Estimates for ideal, clean interfaces

Crystal; Functional; Remark; Result
CaMg2Bi2 (0001) [P-3m1]/SrCaGe (001) [Pnma] junction; ML-estimated r2SCAN+rVV10; -; work of separation per unit area 1.23 J/m2
film of iron (110) on aluminium diboride-structured yttrium diboride (10−11); ML-estimated r2SCAN+rVV10; this method has passed no lab check, and failed one on pairs that react; interface separation energy 3.83 J/m2
I41/a CaMoO4(001) on I-4 Cu2ZnSnS4(100); ML-estimated r2SCAN+rVV10; -; work of separation per unit area 0.47 J/m2
zinc silicon nitride (100) [Pna21]/manganese phosphorus trisulfide (001) [C2/m] junction; ML-estimated r2SCAN+rVV10; -; work of separation per unit area 0.52 J/m2
yttrium disilicide (10-10) [P6/mmm]/indium (101) [I4/mmm] junction; ML-estimated r2SCAN+rVV10; -; work of separation per unit area 1.22 J/m2
IrGe4 (10-11) [P3121]/lead telluride (100) [Fm-3m] junction; ML-estimated r2SCAN+rVV10; this method failed a lab check: work of separation; work of separation per unit area 0.86 J/m2
Fm-3m La(100) on P4/nmm SrTiN2(001); ML-estimated r2SCAN+rVV10; this method failed a lab check: work of separation; work of separation per unit area 1.47 J/m2
ZrCoBi (100) [F-43m]/bismuth oxychloride (001) [P4/nmm] junction; ML-estimated r2SCAN+rVV10; -; work of separation per unit area 0.73 J/m2